Output of a DFT surrogate for real and hypothetical materials

When a LiNbO3(11-20) (R3c)/MgAs4(103) (P4_12_12) stack is calculated with ML-r2SCAN+rVV10 (remark: this method failed a lab check), the work of separation is 0.77 J/m².

We ran ML-r2SCAN+rVV10 on a Te(10-10) (P3_121)/Ba2BiSbO6(10-14) (R-3) stack (remark: this method failed a lab check) and found that its work of separation is 0.36 J/m².

We ran ML-r2SCAN+rVV10 on bilayer La2GeI2 (group 166) (remark: this method failed a lab check) and found that its work of separation is 0.197 J/m².

When the LaYO3(001) (Pnma)/CaPtO3(010) (Cmcm) interface is calculated with ML-r2SCAN+rVV10 with HSE06 band edges, the valence offset (film less substrate) is -0.52 eV.

We ran ML-r2SCAN on Li2MgSiO4 (lithium magnesium orthosilicate) (space group Pc) and found that its hole mass is 6.0 m_e.

We ran ML-r2SCAN+rVV10 on Co2Ni2Sn2SeS7 (space group Imma) and found that its shear modulus is 43.2 GPa.

When BiAuGeS4 (space group P4/nnc) is calculated with ML-r2SCAN+rVV10, the estimated band gap is 0.91 eV.

When CaYCo2O5 (space group Fmmm) is calculated with ML-r2SCAN+U, the plasma frequency is 1.74 eV.

We ran ML-r2SCAN+rVV10 on Be3PSN3 (space group Cmc21) and found that its shear modulus is 165 GPa.

We ran ML-r2SCAN+rVV10 on Cr15V5As9P6 (space group C2/m) and found that its estimated band gap is 0.00 eV.

When MoTa3Se6 (space group P6_322) is calculated with ML-HSE06, the estimated band gap is 0.00 eV.

When Ga interstitial migration in GaP (gallium monophosphide) (space group F-43m) (ion charge: 3, path: the easiest) is calculated with ML-r2SCAN+rVV10 on a learned potential's paths, the migration barrier is 0.89 eV.